1. orthorhombic K6SbO5Cl in I222: ML-r2SCAN+rVV10 estimated bandgap energy 2.37 eV
2. trigonal Mo2ZnSrN4 in P-3m1: ML-hybrid DFT (HSE06) estimated bandgap energy 0.56 eV